formula	symmetry	functional	result
orthorhombic perovskite yttrium scandate	-	ML-r2SCAN meta-GGA	first moment of the normalized phonon density of states 342 cm⁻¹
ErCo2Si2	I4/mmm	ML-r2SCAN meta-GGA	imaginary part of the dielectric constant at a wavelength of 633 nm 13.5